- In2 Li1 P1 Te2 (I-4m2), one tellurium and one indium atom with their lattice sites swapped, charge: 0: ML-r2SCAN+rVV10 formation energy of a close antisite pair 3.44 eV
- chalcopyrite-type CuPN2(101) deposited on cubic MgSe2(110): ML-r2SCAN+rVV10 with HSE06 band edges valence band offset (CuPN2 relative to MgSe2) -0.17 eV
- CrNi6In (P4/mmm), (115) surface: ML-RPBE DFT-RPBE adsorption energy E_ads of O -0.49 eV
- VSi on amorphous ZrO2: ML-r2SCAN (remark: a learned potential made the glass) rigid work of separation 1.78 J m⁻²
- Ca2 N3 Ta1 (Cmce), 300 K: ML-r2SCAN isotopically pure lattice thermal conductivity 6.3 W/(m·K)
- Si3Mo–amorphous SiO2 interface: ML-r2SCAN (remark: a learned potential made the glass) rigid work of separation 0.48 J m⁻²
- In35 Te43 Zr2 (R-3m), (0001) surface: ML-r2SCAN+rVV10 surface formation energy 0.18 J m⁻²
- Ag2 Ge1 Mg1 Te4 (I-42m): ML-HSE06+D3 static dielectric constant ε0 10.7
- C2H6AlCl3Te (Pbcm): ML-HSE06 high-frequency dielectric constant 2.76
- V1 Zn3 Zr4 (P4/mmm), (1 0 0) surface: ML-r2SCAN surface formation energy 1.90 J m⁻²
- Co1 Cu3 Pt4 (R-3m): ML-r2SCAN free-carrier plasma frequency 5.83 eV
- rock-salt PaAs(100)/orthorhombic Ba5Sb4(001) contact, fit 2: ML-r2SCAN+rVV10 with HSE06 band edges (remark: this method failed a lab check) n-SBH 0.31 eV
- B1 In1 O6 Te1 (P-31c), 300 K: ML-r2SCAN isotopically pure lattice thermal conductivity 15.8 W/(m·K)
- O2 Te1 Tl2 (Cmc2_1), (0 0 1) surface: ML-r2SCAN+rVV10 E_vac − E_VBM 4.71 eV
- Al1 Co4 Mo1 (F-43m): ML-r2SCAN K0 205 GPa
- Hg1 P1 Sb1 (C2): ML-HSE06 predicted electronic band gap 0.14 eV
- Al5 Ca2 Sn3 (P-4m2): ML-r2SCAN free-carrier plasma frequency 5.32 eV
- F12 Mg1 V2 (P2_1): ML-r2SCAN+U effective hole mass 24.4 m0
- Cu1 Lu1 S2 (P3m1), (0001) surface, from the bulk band edges: ML-HSE06 E_vac − E_VBM 5.51 eV
- Ac1 H6 Ir1 (R-3m): ML-r2SCAN average electron effective mass 0.59 m0
- monoclinic Cu2SiSe3(010) deposited on rhombohedral TlBiTe2(10-14): ML-r2SCAN+rVV10 with HSE06 band edges valence band offset (Cu2SiSe3 relative to TlBiTe2) -0.10 eV
- scandium sesquisulfide (Sc2S3) (C2/m), vanadium at the scandium position: ML-HSE06 (remark: further charges may be stable) transition level ε(+/0) measured from the VBM 0.20 eV
- C12H14CoCl4O5Se2 (P-1): ML-r2SCAN+rVV10 average electron effective mass 9.1 m0
- In2 Ni2 Pt3 (Ibam), (0 2 1) surface: ML-RPBE DFT-RPBE adsorption energy E_ads of C 2.30 eV